Na2NpI6 (R-3) was studied in ML-r2SCAN+rVV10, where its splitting between the top valence band and the next same-spin band equals 0.005 eV.
Within ML-r2SCAN+U, NiMg5(PO4)6 (P1) is found to have a splitting between the top valence band and the next same-spin band of 0.034 eV.
Ni3Mo2O8(SeO3) (P-1) was studied in ML-r2SCAN+U, where its splitting between the top valence band and the next same-spin band equals 0.026 eV.
LiCoGaF6 (C2) was studied in ML-r2SCAN meta-GGA, where its splitting between the top valence band and the next same-spin band equals 0.018 eV.